* TaIn₃Pd₁₂ in I4/mmm: ML-r²SCAN states at Fermi level 0.305 per eV per atom
* Rh₂In in P2₁/m: ML-r²SCAN interband ε2 (0.5 eV) 81